ML estimates (not calculations).

ML-r2SCAN+rVV10 predicts that CaHfSe3 (010) [Pnma, no. 62] (from the bulk band edges) has an ionization potential of 5.14 eV.

ML-r2SCAN meta-GGA predicts that DyZrZn4GaCo [R-3m] has a bulk modulus of 106 GPa.

ML-r2SCAN meta-GGA gives Ti11B18C2 (11-21) [P-6m2, no. 187] an adsorption energy of OOH by r2SCAN of 1.69 eV.

ML-r2SCAN meta-GGA predicts that amorphous Ca2ZrB (remark: a learned potential made the glass) has a formation energy of -0.02 eV/atom.

ML-r2SCAN meta-GGA predicts that AgNi2SbS4 [P-42m, no. 111] (remark: without LO-TO splitting) has a highest zone-center phonon of 345 cm-1.

ML-RPBE predicts that NiFe7 (111) [Fm-3m, no. 225] has an adsorption energy of CO by RPBE of -1.56 eV.

ML-r2SCAN meta-GGA gives a neutral vacant P site in LaRu2P2 [I4/mmm, no. 139] (under phosphorus-rich conditions) a formation energy of 3.33 eV.

ML-r2SCAN+rVV10 predicts that LiCl(110) with a Ni(111) overlayer (remark: this method failed a lab check) has a work of separation of 0.68 J/m².

ML-r2SCAN meta-GGA predicts that a dilute Ag solute in Li [Fm-3m] has a heat of solution from its element of -0.33 eV.

ML-r2SCAN meta-GGA predicts that AgCrTiS4 [P2/m, no. 10] has a hole mass of 0.45 m_e.

ML-r2SCAN meta-GGA predicts that Mn6PbSn (10-12) [P-6m2, no. 187] has an adsorption energy of H by r2SCAN of -0.60 eV.

ML-r2SCAN+rVV10 with HSE06 band edges gives diamond-structured C(111) with an Ir(001) overlayer an electron barrier of 4.08 eV.